Machine-learning estimates for materials that may not exist

* C12H7ClFN3 in P-1, no. 2: ML-HSE06 predicted band gap 3.3 eV
* Hf2ZrAu4Sn4 in I-42m, no. 121: ML-HSE06 predicted band gap 0.7 eV
* Tl5SrTiVS8 in P2_12_12, no. 18: ML-HSE06 predicted band gap 2.4 eV
* CaY2TiO6 in P21/c: ML-HSE06 predicted band gap 5.0 eV
* BaHf2SnS6 in P21/m: ML-DD-r2SCANH with spin-orbit coupling predicted band gap 1.7 eV
* KLiSrBr4 in Imma, no. 74: ML-HSE06 predicted band gap 5.5 eV
* ZnAs2Cl2 in P-3m1: ML-HSE06 predicted band gap 2.0 eV
* GeSb2O6 in P-31m: ML-G0W0 with spin-orbit coupling predicted band gap 2.0 eV
* CdMnSe2 in P4_12_12, no. 92: ML-HSE06 predicted band gap 2.3 eV
* Li2AgF4 in C2/c, no. 15: ML-HSE06 predicted band gap 2.9 eV
* B4Sn3S12 in P-1: ML-HSE06 predicted band gap 1.7 eV
* Be27SeS26 in F-43m, no. 216: ML-HSE06 predicted band gap 3.9 eV